The numbers that follow are not calculations or measurements: all are machine-learned estimates of what the specified method would give. Some random noise has been added.

This section concerns a pair of adjacent defects in ZnS (F-43m) comprising a single Ni interstitial and a vacancy on the S sublattice, whose association energy (energy released on pairing, with all species neutral) in ML-estimated HSE06 is 2.5 eV.
The ML-estimated r2SCAN+rVV10 value of the interfacial work of separation for molybdenum disilicide-type WSi2(001) coated with NiAl(110), with F at 3.6 atoms per nm² at the boundary (remark: this method has passed no lab check, and failed one on pairs that react) is 1.5 J/m².
Our ML-estimated HSE06 estimate of the overall cluster binding energy (all species neutral, positive when more stable than the fully separated parts) for the dopant-decorated vacancy BeMgV in germanium is 2.27 eV.
The ML-estimated HSE06 functional places the neutral-pair binding energy (positive when the pair is more stable than its separate neutral parts) for a complex of interstitial Nb and one Ca atom in place of a host Ge atom at nearest-neighbour separation in SiGe at about 2.2 eV.
Q: What is the ML-estimated HSE06 trap binding energy (last interstitial only, all species neutral, positive if trapped) for the B4V cluster in silicon with interstitial Fe attached? A: 1.9 eV.
The ML-estimated r2SCAN data give the dopant segregation energy (positive if the dopant prefers the semiconductor interior to every interface site) for the Na interstitial at the buried interface of Hf-covered Si(110) (remark: an idealized interface) as -1.5 eV.
Using ML-estimated r2SCAN, we find that the segregation energy (final minus initial energy as the dopant leaves the semiconductor interior for the best interface site) for Al occupying one Si site at an interface site in the SrSi/Si(110) stack (remark: an idealized interface) is -1.50 eV.
The value we adopt for the ML-estimated HSE06 pair stabilization energy (energy saved by combining two neutral defects into a neutral complex) of a single Cr atom replacing Ge with Sb on the O sublattice as its nearest neighbour in quartz-type GeO2 is 0.79 eV.
In this work, the pairing energy (isolated neutral defects minus neutral pair, positive if bound) for the first-neighbour pair formed by a single Mn interstitial and a single Cd atom replacing Ge in Ge (Fd-3m) at the ML-estimated HSE06 level is about 1.6 eV.
Modelling Al(111) bonded to B-ended aluminium diboride-type TaB2(0001) with 0.11 ML of S in between (remark: this method has passed no lab check, and failed one on pairs that react) with ML-estimated r2SCAN+rVV10, one finds that the work of separation (relaxed, with the impurity staying on whichever surface gives the lower energy) is 1.45 J/m2.
Method: ML-estimated r2SCAN; property: relaxed film-substrate work of separation; structure: the Pd(111)/BaO-ended BaSnO3(001) (cubic perovskite structure) boundary decorated with Cl at an areal density of 5.9 nm^-2 (remark: not checked against measurements); value: 0.22 J/m2.
Entry for an interface between Ti3Rh5 and Si(111) containing Be on a host lattice site (remark: an idealized interface): ML-estimated r2SCAN segregation energy (negative when the best interface site is more stable than a site inside the semiconductor) = -1.91 eV.
Within ML-estimated HSE06, the binding energy for a single Sr atom replacing Al and N substituting for As on neighbouring sites in AlAs (F-43m) (remark: all defects neutral) comes to 1.71 eV.
What does ML-estimated r2SCAN give for the interface segregation energy (lowest-energy interface site minus semiconductor bulk site) of the ScGa2 (relaxed from COD 1523235)/Si(001) heterointerface hosting Bi on a host lattice site (remark: an idealized interface)? -0.6 eV.
The ML-estimated r2SCAN data give the dopant segregation energy for the Sn/Si(111) heterointerface hosting a single B atom replacing Si (remark: an idealized interface) as about -0.5 eV.
We report the ML-estimated r2SCAN interfacial dopant segregation energy for Ag at an interstitial site at the Ge(001) face beneath a layer of PtGe2 (remark: an idealized interface) as -2.00 eV.
